Learned estimates of DFT results for possibly hypothetical materials:

| Crystal | Space group | Case | Theory | Specific surface energy [J/m2] |
|---|---|---|---|---|
| La3Ga4 | I-43d, No. 220 | (332) surface plane | ML-DFT-PBEsol | 1.01 |
| Sc2Ag4Zn5 | Fmmm, No. 69 | (001) surface plane | ML-DFT-r2SCAN | 1.16 |